Estimates for ideal, clean interfaces

When cubic TiN (100) on orthorhombic Cu2SnTe3 (010) is calculated with ML-predicted r2SCAN+rVV10, the interface separation energy is 0.64 J/m2.

We ran ML-predicted r2SCAN+rVV10 on tetragonal Ti4O5 (100) on tetragonal Nb4N5 (100) and found that its interface separation energy is 4.09 J/m2.

We ran ML-predicted r2SCAN+rVV10 on Zn (0001)/NbC (110) (rock salt structure) (remark: this method has passed no lab check, and failed one on pairs that react) and found that its work of interfacial separation per unit area is 2.6 J/m2.

We ran ML-predicted r2SCAN+rVV10 on tetragonal TaRu (111) on hexagonal VB2 (10-11) and found that its interface separation energy is 4.22 J/m2.

We ran ML-predicted r2SCAN+rVV10 on tetragonal TaAs (103) on hexagonal MoC (10-10) and found that its interface separation energy is 2.35 J/m2.

When tetragonal CoGa3 (100) on cubic La (111) is calculated with ML-predicted r2SCAN+rVV10, the interface separation energy is 2.76 J/m2.

When cubic LiZnP (110) on rhombohedral GaF3 (10-14) is calculated with ML-predicted r2SCAN+rVV10, the interface separation energy is 1.11 J/m2.

When cubic NaCl (100) on orthorhombic Bi2TeO6 (010) is calculated with ML-predicted r2SCAN+rVV10, the interface separation energy is 0.72 J/m2.

We ran ML-predicted r2SCAN+rVV10 on R-3m AgInO2(01-12) on P4/nmm BaHBr(001) and found that its interface separation energy is 0.51 J/m2.

When tetragonal Sr4As2O (001) on monoclinic InTaO4 (11-1) is calculated with ML-predicted r2SCAN+rVV10, the interface separation energy is 0.99 J/m2.

We ran ML-predicted r2SCAN+rVV10 on cubic K (100) on hexagonal Tb (0001) and found that its interface separation energy is 0.53 J/m2.

When hexagonal ZrB2 (0001) on GaSe (0001) [P-6m2] is calculated with ML-predicted r2SCAN+rVV10 (remark: this method failed a lab check: work of separation), the interface separation energy is 1.67 J/m2.

When cubic PtIn2 (110) on cubic PdSb2 (100) is calculated with ML-predicted r2SCAN+rVV10, the interface separation energy is 1.39 J/m2.

We ran ML-predicted r2SCAN+rVV10 on orthorhombic InGaN2 (010) [wurtzite (10-10)] on orthorhombic AlInN2 (110) [wurtzite (10-10)] and found that its interface separation energy is 3.9 J/m2.

We ran ML-predicted r2SCAN+rVV10 on cubic LuS (100) on cubic Ti3InN (100) and found that its interface separation energy is 1.69 J/m2.

We ran ML-predicted r2SCAN+rVV10 on cubic YH2 (111) on cubic AgI (110) (remark: this method failed a lab check: work of separation) and found that its interface separation energy is 0.96 J/m2.

We ran ML-predicted r2SCAN+rVV10 on cubic Mo (110) on orthorhombic ZrPtGe (100) and found that its interface separation energy is 4.02 J/m2.

When I4/mmm Pa(110) on R-3m Ba3V2O8(0001) is calculated with ML-predicted r2SCAN+rVV10 (remark: this method failed a lab check: work of separation), the interface separation energy is 1.65 J/m2.

When cubic Cu (100) on monoclinic YTaO4 (001) is calculated with ML-predicted r2SCAN+rVV10 (remark: this method failed a lab check: work of separation), the interface separation energy is 0.92 J/m2.

We ran ML-predicted r2SCAN+rVV10 on orthorhombic RuB2 (110) on tetragonal Ga2Te5 (101) (remark: this method failed a lab check: work of separation) and found that its interface separation energy is 1.28 J/m2.

We ran ML-predicted r2SCAN+rVV10 on orthorhombic W2C (010) on cubic ZnS (110) (remark: this method failed a lab check: work of separation) and found that its interface separation energy is 2.15 J/m2.

We ran ML-predicted r2SCAN+rVV10 on tetragonal WB (001) on cubic PdSb2 (100) and found that its interface separation energy is 1.98 J/m2.

We ran ML-predicted r2SCAN+rVV10 on monoclinic Sr2Ru3O10 (100) on orthorhombic Cu3Sn (100) and found that its interface separation energy is 1.33 J/m2.

We ran ML-predicted r2SCAN+rVV10 on cubic TiRu (100) on tetragonal MgH2 (100) (remark: this method failed a lab check: work of separation) and found that its interface separation energy is 2.79 J/m2.